# Surrogate-model predictions for possibly hypothetical materials (not calculations)

Calculations on a neutral ruthenium monovacancy in tetragonal CoRu2B2 [P4/mbm] (Ru-rich) with ML-r²SCAN yield a formation enthalpy of 1.8 eV.
With ML-r²SCAN, we obtain for a neutral Ba vacancy in Ba6Si3In [P21/m] (Ba-rich) a formation enthalpy of 1.4 eV.